Machine-learning estimates, not calculations

Crystal & Symmetry & System & Functional & Result \\
\hline
zinc-blende GaP & No. 216 & defect pair of a Zr-on-Ga substitution and a Be-on-Ga substitution & ML-predicted HSE06 & binding energy (positive if they attract) (Fermi level at the valence band's top) 0.44 eV \\
bixbyite In₂O₃ & No. 206 & defect pair of a Na-on-In substitution and a N-on-O substitution & surrogate HSE06 & binding energy (positive if they attract) (N_O(+4) + Na_In(-1) → N_O–Na_In(+3)) 4 eV \\
wurtzite AlN & - & defect pair of Ni at an interstitial site and a Li-on-Al substitution & estimated HSE06 & binding energy (positive if they attract) (between neutral defects) 4.38 eV \\
monoclinic ZrO2 & P21/c & Al on Zr's site next to Se on O's site & ML-HSE06 & binding energy (positive if they attract) (Al_Zr(-1) + Se_O(0) → Al_Zr–Se_O(-1)) 1.18 eV \\
monoclinic InGaZnO₄ & No. 10 & defect pair of a Sc-on-Ga substitution and a Mg-on-Zn substitution, ordered mixed crystal & surrogate HSE06 & binding energy (positive if they attract) (Mg_Zn(0) + Sc_Ga(0) → Mg_Zn–Sc_Ga(0)) 0.02 eV \\
monoclinic HfO2 & P21/c & Nb on Hf's site next to W on Hf's site & estimated HSE06 & binding energy (positive if they attract) (Nb_Hf(0) + W_Hf(0) → Nb_Hf–W_Hf(0)) 0.05 eV \\
α-quartz GeO₂ & - & defect pair of vanadium at an interstitial site and a B-on-Ge substitution & ML-HSE06 & binding energy (positive if they attract) (B_Ge(-1) + vanadium_i(+1) → B_Ge–vanadium_i(0)) 1.75 eV \\
beta-Ga2O3 & C2/m & C on Ga's site next to Mo on Ga's site & ML-predicted HSE06 & binding energy (positive if they attract) (C_Ga(+1) + Mo_Ga(+2) → C_Ga–Mo_Ga(+3)) 0.04 eV \\
zircon-type HfSiO₄ & - & defect pair of a Zr-on-Hf substitution and a Mn-on-Si substitution & surrogate HSE06 & binding energy (positive if they attract) (Mn_Si(-2) + Zr_Hf(-1) → Mn_Si–Zr_Hf(-3)) -0.12 eV \\
C & Fd-3m & Sn on C's site next to interstitial F & ML-HSE06 & binding energy (positive if they attract) (Sn_C(0) + F_i(-1) → Sn_C–F_i(-1)) 0.04 eV \\
beta-Si3N4 & P63/m & Ta on Si's site next to a vacancy of N & ML-predicted HSE06 & binding energy (positive if they attract) (Ta_Si(+1) + v_N(-1) → Ta_Si–v_N(0)) 3.13 eV \\
antiferrodistortive SrTiO₃ & - & defect pair of a P-on-O substitution and a Ga-on-Sr substitution & ML-HSE06 & binding energy (positive if they attract) (Fermi level at the conduction band's bottom) 0.7 eV \\
3C-SiC & - & defect pair of H at an interstitial site and a Ga-on-Si substitution & ML-estimated HSE06 & binding energy (positive if they attract) (Fermi level at mid-gap) 1.15 eV \\
cubic MgO & No. 225 & defect pair of a S-on-O substitution and a Ga-on-O substitution & estimated HSE06 & binding energy (positive if they attract) (Fermi level at the valence band's top) -0.32 eV \\
hexagonal La₂O₃ & No. 164 & defect pair of a Mg-on-La substitution and a F-on-O substitution & surrogate HSE06 & binding energy (positive if they attract) (F_O(-1) + Mg_La(-1) → F_O–Mg_La(-2)) 0.26 eV \\
wurtzite GaN & No. 186 & defect pair of the N vacancy and a S-on-N substitution & ML-estimated HSE06 & binding energy (positive if they attract) (Fermi level at the conduction band's bottom) 1.03 eV \\